Estimates, from a fitted model

For each compound: ML-estimated static permittivity; ML-estimated formation energy [eV atom⁻¹]; ML-estimated bandgap [eV]
SnBi2Te5 is 161, -0.22, 0.20
ErAuO3 is 11.5, -2.12, 2.45
Ba0.36Ca0.64O is 19.1, -3.14, 5.50
CsBr0.6Cl0.4 is 6.6, -2.18, 7.25
TbNdMn3O6 is 20.8, -2.82, 2.88
NaGaS2 is 9.0, -1.18, 3.55
LaNdMn2S7 is 19.1, -1.54, 1.38
Sr5Ta1.48Nb2.52O15 is 36.9, -3.26, 4.04
Rb2Ba2S3O12 is 8.1, -2.34, 7.48
Pb0.44Ge0.56Te is 40.2, -0.27, 0.47
K0.54Cs0.46Cl is 5.6, -2.28, 8.21